Rough figures, taken from calculations and perturbed at random

Task: estimate the approximate DFT-HSE06 result for F on O's site next to a vacancy of La in rhombohedral LaAlO3 (space group R-3c).
Answer: binding energy E_b (isolated defects minus complex) for F_O⁺ + V_La²⁻ ⇌ (F_O-V_La)⁻ 0.54 eV

Q: What does approximate DFT-r2SCAN give for migration of the F_O–V_O pair in HfO₂ (space group No. 14) (monoclinic, charge state +1)?
A: The (1 0 0) in-plane migration barrier is 3.14 eV.

Q: What does approximate DFT-HSE06 give for a pair made of an interstitial H atom and a substitutional Cl impurity at the O site (Hᵢ–Cl_O) in sapphire (Al₂O₃)?
A: The binding energy E_b (isolated defects minus complex) for neutral defects is 4.45 eV.

Task: estimate the approximate DFT-r2SCAN result for Fe migration by the interstitial mechanism in LiTaO3 (space group R3c) (rhombohedral, charge +3, unpaired electrons: 5) (remark: If the spin changes on the way, to 3 unpaired electrons, the barrier in r2SCAN could be as low as 2.51 eV).
Answer: three-dimensional migration energy 2.7 eV